amorphous Sb11Ge9As5Se75 was studied in ML-r2SCAN+rVV10 (remark: a learned potential made the glass), where its mass density (ρ) equals 4.52 g cm⁻³. Co29Ga23Zn22B26 glass was studied in ML-DFT-r2SCAN (remark: a learned potential made the glass), where its mass density (ρ) equals 7.15 g cm⁻³. Within ML-r2SCAN+rVV10, amorphous Si55Mg32Y13 oxide (remark: a learned potential made the glass) is found to have a mass density (ρ) of 3.05 g cm⁻³. Within ML-r2SCAN+rVV10, amorphous As43P29S28 (remark: a learned potential made the glass) is found to have a mass density (ρ) of 3.47 g cm⁻³. Within ML-r2SCAN+rVV10, amorphous Sb44Te12Se44 (remark: a learned potential made the glass) is found to have a mass density (ρ) of 5.43 g cm⁻³. amorphous 44.4ZrO2-44.4GeO2-11.1Ta2O5 (mol%) was studied in ML-r2SCAN+rVV10 (remark: a learned potential made the glass), where its mass density (ρ) equals 5.40 g cm⁻³. Within ML-r2SCAN+rVV10, amorphous 37ZrO2-34.9HfO2-22.2TiO2-5.8Lu2O3 (mol%) (remark: a learned potential made the glass) is found to have a mass density (ρ) of 6.97 g cm⁻³. amorphous 62.1ZnO-22.1Ga2O3-15.9Al2O3 (mol%) was studied in ML-r2SCAN+rVV10 (remark: a learned potential made the glass), where its mass density (ρ) equals 4.76 g cm⁻³. Within ML-r2SCAN+rVV10, amorphous Se80Pt20 oxide (remark: a learned potential made the glass) is found to have a mass density (ρ) of 4.65 g cm⁻³. Within ML-r2SCAN+rVV10, amorphous Sb47Ge4Se49 (remark: a learned potential made the glass) is found to have a mass density (ρ) of 5.36 g cm⁻³. Within ML-r2SCAN+rVV10, amorphous Ge22Sn32S46 (remark: a learned potential made the glass) is found to have a mass density (ρ) of 4.39 g cm⁻³. amorphous Al0.68Si0.32O0.632N0.685 was studied in ML-r2SCAN+rVV10 (remark: a learned potential made the glass), where its mass density (ρ) equals 3.05 g cm⁻³.